Neither calculated nor measured, every value below is a machine-learned model's estimate of what the named method would find. Some random noise has been added.

For a single Mo interstitial at the interface of Si(111) with an overlayer of Pb (remark: an idealized interface), the bulk-to-interface segregation energy expected from estimated r2SCAN is -1.0 eV.
Here the pairing energy (isolated neutral defects minus neutral pair, positive if bound) for a pair of adjacent defects in monolayer MoTe2 comprising vanadium at a site normally held by Te and an added Ni atom on top of the layer is given by estimated HSE06 as 1.98 eV.
The estimated HSE06 functional places the pair binding strength (energy by which the neutral pair lies below its separate neutral constituents) for one Li atom in an interstitial position in the first coordination shell of a single F interstitial in germanium at about 1.1 eV.
The value we adopt for the estimated HSE06 neutral complex binding energy of interstitial Fe next to Ca occupying one Si site in silicon is about 2.5 eV.
Question: For the Co-on-Si substitution paired with Au at a site normally held by Si at nearest-neighbour distance in silicon, what is the complex binding energy (sum of the two neutral formation energies minus that of the neutral pair) in estimated HSE06? Answer: 0.7 eV.
Estimated HSE06 predicts the neutral-pair binding energy for N occupying one S site and an added Zn atom on top of the layer in adjacent positions in the monolayer WS2 lattice to be 2.90 eV.
With estimated HSE06, the binding energy for a single Sb atom replacing Si and the B_i defect on neighbouring sites in SiGe (remark: all defects neutral) is 0.7 eV.
Applied to a complex of the Cl_i defect and one F atom in place of a host Te atom at nearest-neighbour separation in zinc-blende ZnTe, estimated HSE06 gives the defect binding energy (pair and separate parts all uncharged, positive means bound) as 3.7 eV.
With estimated HSE06, the neutral-pair binding energy for substitutional C on the As site in the first coordination shell of an extra Li atom between lattice sites in AlAs (F-43m) is 1.64 eV.
